Task: estimate the ML-r2SCAN+rVV10 result for rhombohedral Na4Ge2I9Br3 (R-3, #148).
Answer: hole mass (along c) 1.9 m_e

Q: What does ML-r2SCAN+rVV10 give for orthorhombic C8H6GeCl2N4 (Cmcm, #63)?
A: The hole mass (along c) is 1.1 m_e.

Q: What does ML-DFT (r2SCAN) give for triclinic Nb2TlAg2As5O20 (P-1, #2)?
A: The hole mass (along c) is 11 m_e.

Task: estimate the ML-DFT (r2SCAN) result for rhombohedral Rb3In3TcO8 (R3m, #160).
Answer: hole mass (along c) 18 m_e

Q: What does ML-r2SCAN+rVV10 give for rhombohedral Li2TcCl6 (R-3, #148)?
A: The hole mass (along c) is 4 m_e.

Task: estimate the ML-r2SCAN+U result for rhombohedral ScIrCl6 (R-3, #148).
Answer: hole mass (along c) 3 m_e

Q: What does ML-DFT (r2SCAN) give for rhombohedral Bi2MgTe4 (R-3m, #166)?
A: The hole mass (along c) is 0.6 m_e.

Task: estimate the ML-DFT (r2SCAN) result for monoclinic KPuF5 (C2/c, #15).
Answer: hole mass (along c) 10 m_e

Task: estimate the ML-r2SCAN+rVV10 result for trigonal NaAlBi4 (P321, #150).
Answer: hole mass (along c) 0.4 m_e

Task: estimate the ML-DFT (r2SCAN) result for CaF3 (P63/mmc).
Answer: hole mass (along c) 1.9 m_e

Q: What does ML-DFT (r2SCAN) give for Ca2TeF2 (I4/mmm)?
A: The hole mass (along c) is 8 m_e.

Task: estimate the ML-r2SCAN+rVV10 result for tetragonal K2Ca2SbP (P4mm, #99).
Answer: hole mass (along c) 5 m_e

Q: What does ML-r2SCAN+rVV10 give for LiPdPaSe3 (Cmcm)?
A: The hole mass (along c) is 2.4 m_e.

Task: estimate the ML-DFT (r2SCAN) result for orthorhombic Mg8MnGa3W4O16 (Pmn21, #31).
Answer: hole mass (along c) 7 m_e

Task: estimate the ML-r2SCAN+rVV10 result for orthorhombic FrK4H5 (Immm, #71).
Answer: hole mass (along c) 2.4 m_e

Q: What does ML-r2SCAN+rVV10 give for trigonal Rb2LiRuCl6 (P-3m1, #164)?
A: The hole mass (along c) is 8 m_e.